Estimated by a model fitted to DFT

Compound; Theory; Work of separation per unit area [J m⁻²]
tetragonal Nb3B2(111)/hexagonal TiB2(0001); surrogate r2SCAN+rVV10; 5.35
hexagonal Ti2AlN(0001)/cubic Au(111); surrogate r2SCAN+rVV10; 4.74
F-43m AgI(100) on Pnma BiF3(010); surrogate r2SCAN+rVV10; 0.24
Fm-3m TaN(100) on I4/mmm TaNi2(110); surrogate r2SCAN+rVV10; 3.17
tetragonal Cu2ZnGeSe4(103)/cubic AlAs(110); surrogate r2SCAN+rVV10; 0.69
C2/c Cu6Sn5(110) on Cmcm TiSi2(010); surrogate r2SCAN+rVV10; 2.51
hexagonal WS2(0001)/orthorhombic Rb2PtS2(011); surrogate r2SCAN+rVV10; 0.33
cubic SrTe(100)/tetragonal Li2CN2(101); surrogate r2SCAN+rVV10; 0.53